Estimates, from a fitted model

ZnAl2Se2S2 possesses an ML-estimated bandgap of 2.9 eV.

cubic Cu2Sn (Fd-3m) possesses an ML-estimated formation enthalpy of -0.09 eV/at..